# Properties predicted by machine learning (not calculations)

[ML-r2SCAN+rVV10] P42/mnm IrO2(101) on I4/m CsAgO(110) (remark: this method failed a lab check): W_sep = 0.82 J m⁻²
[ML-r2SCAN+rVV10] I4/mmm Ba4Sb2O(001) on P3221 SiO2(10-10), fit 3 (remark: this method failed a lab check): W_sep = 1.93 J m⁻²
[ML-r2SCAN+rVV10] trigonal Si3N4(10-10)/TiW(110) [bcc (110)] interface (remark: this method failed a lab check): W_sep = 4.16 J m⁻²
[ML-r2SCAN+rVV10] Y2BiO2(001)/ZrGeTe4(010) interface (remark: this method failed a lab check): W_sep = 1.63 J m⁻²
[ML-r2SCAN+rVV10] InTe(111)/GdAlO3(100) interface (remark: this method failed a lab check): W_sep = 0.68 J m⁻²
[ML-r2SCAN+rVV10] I-42d ZnCN2(110) on Fd-3m C(111) (remark: this method failed a lab check): W_sep = 1.97 J m⁻²
[ML-r2SCAN+rVV10] LaRu2(111)/SrCO3(001) interface, coincidence cell 2 (remark: this method failed a lab check): W_sep = 1.03 J m⁻²
[ML-r2SCAN+rVV10] InSe(0001) (P63/mmc)/Mn5Ge3(0001) interface (remark: this method failed a lab check): W_sep = 1.00 J m⁻²
[ML-r2SCAN+rVV10] R-3m HgIn(11-20) on Fm-3m HfO2(111) (remark: this method failed a lab check): W_sep = 0.46 J m⁻²
[ML-r2SCAN+rVV10] TaN(10-10) (P-62m)/CdF2(110) interface (remark: this method failed a lab check): W_sep = 2.70 J m⁻²
[ML-r2SCAN+rVV10] Im-3m Li(110) on Cmc21 Mg2PN3(100) (remark: this method failed a lab check): W_sep = 1.11 J m⁻²
[ML-r2SCAN+rVV10] Sr2Nb2O7(010)/YH2(111) interface (remark: this method failed a lab check): W_sep = 1.23 J m⁻²
[ML-r2SCAN+rVV10] P21/c LaTaO4(001) on I-42d CuGaSe2(110) (remark: this method failed a lab check): W_sep = 0.86 J m⁻²
[ML-r2SCAN+rVV10] HoMg(110)/SnO2(100) interface (remark: this method failed a lab check): W_sep = 4.80 J m⁻²
[ML-r2SCAN+rVV10] Pm-3m HfRu(110) on I-42m Zr3GeO8(101) (remark: this method failed a lab check): W_sep = 2.51 J m⁻²
[ML-r2SCAN+rVV10] Al(100)/CoGe2(110) interface (remark: this method failed a lab check): W_sep = 2.66 J m⁻²
[ML-r2SCAN+rVV10] Fddd RuAl2(111) on Fm-3m Cu(100), fit 2 (remark: this method failed a lab check): W_sep = 2.95 J m⁻²
[ML-r2SCAN+rVV10] Ir3Si(101)/Dy(10-11) interface (remark: this method failed a lab check): W_sep = 4.64 J m⁻²
[ML-r2SCAN+rVV10] K(110)/Po(100) interface (remark: this method failed a lab check): W_sep = 1.05 J m⁻²
[ML-r2SCAN+rVV10] Fm-3m Pt(100) on P42/mnm MnF2(101) (remark: this method failed a lab check): W_sep = 1.17 J m⁻²
[ML-r2SCAN+rVV10] CuMnAs(110)/orthorhombic CsPbBr3(010) interface (remark: this method failed a lab check): W_sep = 0.76 J m⁻²
[ML-r2SCAN+rVV10] Bi2O2Se(103)/YPtSb(110) interface (remark: this method failed a lab check): W_sep = 1.34 J m⁻²
[ML-r2SCAN+rVV10] Im-3m Li(100) on P42/mnm GeO2(110), fit 2 (remark: this method failed a lab check): W_sep = 2.62 J m⁻²
[ML-r2SCAN+rVV10] BaF2(110)/SnSe2(0001) interface (remark: this method failed a lab check): W_sep = 0.25 J m⁻²
[ML-r2SCAN+rVV10] RuAl(110)/BaMg2Sb2(0001) interface, coincidence cell 2 (remark: this method failed a lab check): W_sep = 1.90 J m⁻²
[ML-r2SCAN+rVV10] In(110)/Nd2S3(101) interface (remark: this method failed a lab check): W_sep = 0.69 J m⁻²
[ML-r2SCAN+rVV10] AuZn(100)/CdCl2(0001) interface, coincidence cell 2 (remark: this method failed a lab check): W_sep = 0.33 J m⁻²
[ML-r2SCAN+rVV10] MoP(10-10)/CaF2(111) interface (remark: this method failed a lab check): W_sep = 0.33 J m⁻²
[ML-r2SCAN+rVV10] Pb(111)/AlInN2(100) [wurtzite (11-20)] interface (remark: this method failed a lab check): W_sep = 1.29 J m⁻²
[ML-r2SCAN+rVV10] GaF3(01-12)/Bi2Te3(0001) interface (remark: this method failed a lab check): W_sep = 0.16 J m⁻²
[ML-r2SCAN+rVV10] HfTe2(0001)/RbNdS2(10-14) interface (remark: this method failed a lab check): W_sep = 0.31 J m⁻²
[ML-r2SCAN+rVV10] Fm-3m Au(110) on I-42d CuGaS2(101) (remark: this method failed a lab check): W_sep = 1.19 J m⁻²